film of cubic CoSi(111) on monoclinic TaSb2(10-1) by ML-r2SCAN+rVV10 (remark: this method failed a lab check) => work per unit area to separate the interface into two free surfaces 2.04 J/m^2
orthorhombic SrSnO3(001) with a monoclinic ZnWO4(010) overlayer by ML-r2SCAN+rVV10 with HSE06 band edges => valence band offset (ZnWO4 relative to SrSnO3) -0.38 eV